Estimated by a model fitted to DFT

I4/m Ga2Te5(100) on R-3m Ba2PCl(01-12) | ML-predicted r²SCAN+rVV10 | work of separation 0.63 J/m²